Ba6Ca2Sb5F (F222) by ML-r2SCAN+rVV10 -> ΔE_f -1.60 eV atom⁻¹
germanium tetrachloride (P21/c) by ML-r2SCAN+rVV10 -> estimated bandgap 4.63 eV